These calculated values have been blurred a little, so none is exact

m-HfO2, (V_O + C_O) complex by approximate HSE (remark: C_O–v_O(+8) may not be converged; the host may rearrange around C_O(+6); C_O(+6) may not be converged) -> E_bind for (C_O–V_O)^{+8} from C_O^{+6} + V_O^{+2} (energy released on pairing) -2.76 eV
wurtzite AlN [#186], (Ti_Al + O_N) complex by approximate HSE -> E_bind for neutral defects (energy released on pairing) 1.68 eV
low quartz (SiO2), (Hf_Si + Ga_Si) complex by approximate HSE (remark: Ga_Si–Hf_Si(+1) has rearranged away from the named sites; the host may rearrange around Ga_Si–Hf_Si(+1)) -> E_bind for Fermi level at the valence band maximum (energy released on pairing) 0.63 eV
c-Si, (Cl_i + C_Si) complex by approximate HSE -> E_bind for (C_Si–Cl_i)^{+1} from C_Si^{0} + Cl_i^{+1} (energy released on pairing) 0.54 eV